A fitted model's guesses for known or invented materials (not calculations):

When amorphous Si83Ti13Sc4 oxide is calculated with ML-HSE06 (remark: a learned potential made the glass), the predicted bandgap with tail states is 5.09 eV. When lutetium aluminum carbide (Lu3AlC) [Pm-3m] is calculated with ML-PBEsol with spin–orbit coupling, the bulk resistivity at room temperature is 53 μΩ cm. We ran ML-r2SCAN with HSE06's shift on amorphous Hf0.85Si0.15O1.195N0.537 (remark: a learned potential made the glass; this method failed a lab check) and found that its predicted Tauc gap is 3.81 eV. We ran ML-r2SCAN+rVV10 on a CsPbBr3(010) [Pnma]/TaN(100) [Fm-3m] junction (remark: this method failed a lab check) and found that its work of separation W_sep is 0.89 J/m2. We ran ML-r2SCAN+rVV10 with HSE06 band edges on Al(111)/MgWO4(−111) and found that its E_c − E_F at the interface is 0.48 eV. We ran ML-r²SCAN on a dilute Ni solute in silver and found that its enthalpy of dissolution of the solute from its elemental form is 0.94 eV. We ran ML-r²SCAN on TiN on InAlP2(001) and found that its interface energy per unit area is 1.54 J/m2. When As23 Ba1 Ce1 Nd7 Sr21 [P213] is calculated with ML-r2SCAN+rVV10, the rigidity modulus is 29.2 GPa.